These calculated values have been blurred a little, so none is exact

formula	symmetry	case	theory	binding energy (positive if they attract) (between neutral defects) [eV]
diamond cubic Si	Fd-3m	Ga_Si-V_Si pair	approximate HSE06	1.76